Calculated results with some random noise added

When the nearest-neighbour pair of Ge substituting for Si and the K interstitial in α-quartz SiO2 (space group P3221) is calculated with approximate HSE06 (remark: the host may rearrange around Ge_Si–K_i(-1)), the ε(+1/-1) referenced to the valence band edge is 4.71 eV. When substitutional Sc on the Hf sublattice next to a V_O vacancy in polar orthorhombic HfO2 is calculated with approximate HSE06, the position of the +1/0 level above the VBM is 3.85 eV.